Estimated by a model fitted to DFT

{"formula": "wurtzite AlN", "sg": "P63mc", "case": "Be on Al's site next to interstitial Co", "xc": "ML-predicted HSE06", "binding energy ((Be_Al–Co_i)^{2+} formed from Be_Al^{0} + Co_i^{2+}, energy released on pairing) [eV]": 1.88}
{"formula": "zinc blende GaAs", "sg": "F-43m, No. 216", "case": "Hf_Ga–Ni_i pair", "xc": "ML-predicted HSE06", "binding energy ((Hf_Ga–Ni_i)^{1+} formed from Hf_Ga^{1+} + Ni_i^{0}, energy released on pairing) [eV]": 0.14}
{"formula": "α-BeO", "case": "C_O–Mg_Be pair", "xc": "ML-estimated HSE06", "binding energy (Fermi level at the valence band maximum, energy released on pairing) [eV]": 0.59}
{"formula": "cubic diamond (C)", "case": "Ge_C–V_C pair", "xc": "estimated HSE06", "binding energy (neutral pair from neutral constituents, energy released on pairing) [eV]": 6.32}
{"formula": "beta-Si3N4", "sg": "P63/m", "case": "Ca on Si's site next to Si on N's site", "xc": "ML-predicted HSE06", "remark": "shallow levels aren't counted", "transition level ε(0/1-) measured from the VBM [eV]": 2.97}
{"formula": "cuprite (Cu2O)", "case": "C_O–Si_Cu pair", "xc": "ML-HSE06", "binding energy ((C_O–Si_Cu)^{1+} formed from C_O^{0} + Si_Cu^{1+}, energy released on pairing) [eV]": 0.89}
{"formula": "monoclinic HfO2", "sg": "P21/c, No. 14", "case": "Se_O–W_Hf pair", "xc": "ML-HSE06", "remark": "shallow levels aren't counted", "transition level ε(6+/4+) measured from the VBM [eV]": 0.8}
{"formula": "3C-SiC", "case": "V_C–Na_i pair", "xc": "ML-predicted HSE06", "binding energy ((V_C–Na_i)^{0} formed from V_C^{0} + Na_i^{1+} + e⁻, energy released on pairing) [eV]": 1.33}
{"formula": "α-quartz GeO2", "sg": "P3121, No. 152", "case": "B_Ge–La_Ge pair", "xc": "surrogate HSE06", "binding energy ((B_Ge–La_Ge)^{2+} formed from B_Ge^{0} + La_Ge^{2+}, energy released on pairing) [eV]": 1.83}
{"formula": "cassiterite (SnO2)", "case": "Ba_Sn–Sn_i pair", "xc": "estimated HSE06", "binding energy ((Ba_Sn–Sn_i)^{0} formed from Ba_Sn^{2-} + Sn_i^{2+}, energy released on pairing) [eV]": 2.49}
{"formula": "theta-Al2O3", "sg": "C2/m, No. 12", "case": "La_Al–Sc_Al pair", "xc": "estimated HSE06", "binding energy (neutral pair from neutral constituents, energy released on pairing) [eV]": 0.09}
{"formula": "bixbyite In2O3", "case": "Si_In–K_i pair", "xc": "ML-predicted HSE06", "binding energy ((Si_In–K_i)^{2+} formed from Si_In^{1+} + K_i^{1+}, energy released on pairing) [eV]": 0.1}
{"formula": "wurtzite GaN", "sg": "P63mc, No. 186", "case": "O_N–Na_i pair", "xc": "ML-estimated HSE06", "binding energy ((O_N–Na_i)^{0} formed from O_N^{1+} + Na_i^{1+} + 2 e⁻, energy released on pairing) [eV]": -0.22}
{"formula": "m-ZrO2", "case": "In_Zr–Sc_Zr pair", "xc": "ML-HSE06", "binding energy ((In_Zr–Sc_Zr)^{0} formed from In_Zr^{0} + Sc_Zr^{0}, energy released on pairing) [eV]": 1.02}
{"formula": "rhombohedral perovskite LaAlO3", "case": "Ga_La–Ti_Al pair", "xc": "ML-HSE06", "binding energy ((Ga_La–Ti_Al)^{1+} formed from Ga_La^{0} + Ti_Al^{1+}, energy released on pairing) [eV]": 0.26}
{"formula": "diamond cubic Si", "sg": "Fd-3m", "case": "Se on Si's site next to interstitial F", "xc": "estimated HSE06", "binding energy ((Se_Si–F_i)^{1+} formed from Se_Si^{0} + F_i^{1+}, energy released on pairing) [eV]": 1.49}
{"formula": "diamond-cubic Ge", "sg": "Fd-3m, No. 227", "case": "Co_Ge–Si_Ge pair", "xc": "ML-estimated HSE06", "binding energy (Fermi level in the middle of the gap, energy released on pairing) [eV]": 0.01}
{"formula": "beta-Ga2O3", "sg": "C2/m", "case": "Fe on Ga's site next to interstitial Cl", "xc": "surrogate HSE06", "binding energy (Fermi level at the conduction band minimum, energy released on pairing) [eV]": 0.23}
{"formula": "sinoite (Si2N2O)", "case": "Ga_O–V_N pair", "xc": "ML-predicted HSE06", "binding energy (neutral pair from neutral constituents, energy released on pairing) [eV]": 2.68}
{"formula": "InGaZnO4", "sg": "P2/m, No. 10", "case": "pair made of an aluminum substitutional on gallium and a vanadium interstitial defect, long-range-ordered alloy", "xc": "ML-estimated HSE06", "binding energy (neutral pair from neutral constituents, energy released on pairing) [eV]": 0.1}
{"formula": "zircon-type HfSiO4", "case": "As_Hf–V_Hf pair", "xc": "surrogate HSE06", "binding energy (neutral pair from neutral constituents, energy released on pairing) [eV]": 2.89}
{"formula": "zinc-blende CdTe", "sg": "F-43m", "case": "Be on Cd's site next to P on Cd's site", "xc": "ML-predicted HSE06", "binding energy (neutral pair from neutral constituents, energy released on pairing) [eV]": 0.14}
{"formula": "wurtzite ZnO", "case": "Ge_Zn–Cu_i pair", "xc": "ML-estimated HSE06", "remark": "shallow levels aren't counted", "transition level ε(4+/3+) measured from the VBM [eV]": 0.12}
{"formula": "2H-MoS2", "sg": "P63/mmc", "case": "In on Mo's site next to Ta on Mo's site", "xc": "ML-predicted HSE06", "binding energy ((In_Mo–Ta_Mo)^{1-} formed from In_Mo^{1-} + Ta_Mo^{1-} + h⁺, energy released on pairing) [eV]": -0.13}